Learned estimates of DFT results for real and hypothetical materials (not simulated directly).

With ML-r2SCAN, we obtain for ZrMo2S5I [No. 59] an estimated least direct gap of 0.61 eV.

With ML-r2SCAN+rVV10, we obtain for Cs2NaYAs2 (cesium sodium yttrium arsenide) [No. 72] an estimated least direct gap of 1.77 eV.

With ML-r2SCAN, we obtain for EuGa3O6 (europium gallium oxide) [No. 33] an estimated least direct gap of 0.55 eV.

Calculations on YNHBr [No. 31] with ML-HSE06+D3 yield an estimated least direct gap of 4.46 eV.